Properties predicted by machine learning for real and hypothetical materials (not first-principles results):

ML-DD-r2SCANH with spin-orbit coupling run on O₄PbTi [Cmmm, No. 65] finished: difference between the lowest direct and fundamental band gaps (E_dir − E_g) in DD-r2SCANH = 0.010 eV
ML-r2SCAN+rVV10 run on AgSbSe [Pca2₁, No. 29] finished: theoretical density = 6.64 g/cm³
ML-r2SCAN+rVV10 shifted to the HSE06 gap run on Ba₂GeTe₅ [Cm, No. 8] finished: predicted absorption onset energy minus bandgap = 0.206 eV
ML-r2SCAN with spin–orbit coupling run on Ba₄CuLi₃O₂Se₄ [P-1, No. 2] finished: α (VB spin splitting) = 0.0000 eV Å